Predictions of a model fitted to DFT for materials that may not exist.

When carbon incorporated on the selenium sublattice in RbBSe$_3$ in P2$_1$/c, No. 14 (Δμ at the growth limit of lowest defect ΔH$_f$) is calculated with ML-r2SCAN+rVV10 with HSE06 band edges (remark: further charges may be stable), the formation energy (E$_F$ = E$_g$/2) is 3.47 eV.
We ran ML-DFT (r2SCAN) on SrIrO$_5$ in P$\bar{1}$, No. 2 and found that its valence-band hole effective mass is 4.2 m0.
We ran ML-r2SCAN+rVV10 on the interface between La (001) and Ni$_2$Si (100) (remark: this method failed a lab check) and found that its ideal work of separation (W$_{sep}$) is 3.16 J/m^2.
When PrNiSn3 in #65 is calculated with ML-DFT (r2SCAN), the G-modulus is 48.2 GPa.
When Cd (10$\bar{1}$0)/single-layer h-BN is calculated with ML-r2SCAN+rVV10 with HSE06 band edges (remark: this method failed a lab check), the electron barrier height is 2.71 eV.
We ran ML-DFT (r2SCAN) on Ca8Co4Rh3O18 in P1 and found that its static dielectric constant is 18.9.
We ran ML-hybrid DFT (HSE06) on nitrogen incorporated on the selenium sublattice in In$_2$GeSe in I$\bar{4}$2d, No. 122 (remark: further charges may be stable) and found that its (0/-1) acceptor level above the valence band is 0.03 eV.
When LaRh (001) on top of Sr$_2$PdO$_3$ (001) is calculated with ML-r2SCAN+rVV10 with HSE06 band edges (remark: this method failed a lab check), the electron barrier height is 0.30 eV.
We ran ML-r2SCAN+rVV10 on Ti$_6$HgBr$_{10}$ in P$\bar{1}$, No. 2 and found that its electron band mass is 10.8 m0.
When NaCuCdS$_2$ in P3m1, No. 156 (temperature: 300 K) is calculated with ML-r2SCAN+rVV10, the lattice thermal conductivity without isotope scattering is 1.24 W m-1 K-1.
We ran ML-r2SCAN+rVV10 with HSE06 band edges on Tl(0001) on GaN(10−10) (wurtzite structure) and found that its electron barrier height is 1.26 eV.
When CsRbHf$_6$O$_{13}$ in Cm, No. 8 is calculated with ML-r2SCAN+rVV10, the compression modulus is 110 GPa.
When a neutral vacancy on the lanthanum sublattice in La$_5$SbTe$_5$ in C2/m, No. 12 (μ_La at the La-rich limit) is calculated with ML-DFT (r2SCAN), the defect formation energy is 2.73 eV.
When Hg$_4$BrClO$_{10}$ in Pnma, No. 62 is calculated with ML-r2SCANh (remark: without LO-TO splitting), the ω$_{max}$(Γ) is 1019 cm-1.
We ran ML-hybrid DFT (HSE06) on phosphorus incorporated on the sulfur sublattice in MgS in R3m, No. 160 (remark: further charges may be stable) and found that its (0/-1) acceptor level above the valence band is 2.01 eV.
When amorphous Al54Y29Si17 oxide is calculated with ML-r2SCAN+rVV10 (remark: a learned potential made the glass), the dens. is 3.67 g/cm³.
We ran ML-hybrid DFT (HSE06) on a vacancy on the cadmium sublattice in CdSi$_4$O$_2$H$_4$Cl$_2$ in C2/m, No. 12 (remark: further charges may be stable) and found that its (+1/0) donor level above the valence band is 0.48 eV.
We ran ML-DFT (r2SCAN) on the (101) surface of NiRuSb in Pnma and found that its γ$_{surf}$ is 1.20 J/m^2.
When a vacancy on the cadmium sublattice in Cd$_2$SSe in I$\bar{4}$2d, No. 122 is calculated with ML-r2SCAN+rVV10 with HSE06 band edges (remark: further charges may be stable), the (0/-1) acceptor level above the valence band is 0.87 eV.
We ran ML-HSE06 + SOC on the GaSb–Al$_{0.5}$Ga$_{0.5}$As$_{0.5}$Sb$_{0.5}$ heterointerface, (001) orientation, at the in-plane lattice constant of GaSb (remark: this method failed a lab check) and found that its CBO (Al$_{0.5}$Ga$_{0.5}$As$_{0.5}$Sb$_{0.5}$ relative to GaSb) is 0.04 eV.
When Rb$_2$Sc$_5$CoBi$_6$ in Imm2, No. 44 is calculated with ML-r2SCAN+rVV10, the estimated energy gap is 0.00 eV.
We ran an ML model of a dielectric-dependent hybrid + SOC on the AgNbO$_3$–Sr$_{0.5}$Pb$_{0.5}$Sn$_{0.5}$Ti$_{0.5}$O$_3$ heterointerface, (001) orientation, at the in-plane lattice constant of PbTiO$_3$ (remark: this method failed a lab check) and found that its CBO (Sr$_{0.5}$Pb$_{0.5}$Sn$_{0.5}$Ti$_{0.5}$O$_3$ relative to AgNbO$_3$) is 1.59 eV.
When VSe$_4$ (001) in P4/mcc, No. 124 is calculated with ML-RPBE, the DFT-RPBE adsorption energy E$_{ads}$ of H is 0.35 eV.
We ran ML-r2SCAN+rVV10 on the interface between Nb (110) and PtSi (111) (remark: this method failed a lab check) and found that its ideal work of separation (W$_{sep}$) is 3.96 J/m^2.
When a dilute Y solute in Hf in P6/mmm is calculated with ML-DFT (r2SCAN), the dissolution energy from the elemental solute is 0.57 eV.
When Ti3Pd5 on N-terminated diamond(110) is calculated with ML-DFT (r2SCAN), the interfacial energy per unit area (γ$_{int}$) is 4.50 J/m^2.
When Fm-3m Xe(110) on R3m GeTe(11-20) is calculated with ML-r2SCAN+rVV10 (remark: this method failed a lab check), the separation work is 0.17 J/m^2.
When antimony dissolved at low concentration in bcc Ta is calculated with ML-DFT (r2SCAN), the dissolution energy from the elemental solute is -0.46 eV.
When amorphous ZrInGaHfO$_x$ (Zr:In:Ga:Hf = 32:26:23:19) is calculated with ML-r2SCAN+rVV10 (remark: a learned potential made the glass), the Young's modulus is 124 GPa.
We ran ML-r2SCAN with HSE06 band edges on F on O's site in Sr4Hf3SnO12 in P-1 (in the growth that favours it most) (remark: further charges may be stable) and found that its formation energy (E$_F$ = E$_g$/2) is 0.48 eV.
When PrOBr (001) with a SrO$_2$ (001) overlayer is calculated with ML-r2SCAN+rVV10 with HSE06 band edges (remark: 4f levels left out), the VBO (SrO$_2$ relative to PrOBr) is 1.76 eV.
When the (111) surface of BaSrRh4As4 in Cmmm is calculated with ML-RPBE, the DFT-RPBE adsorption energy E$_{ads}$ of C is 3.09 eV.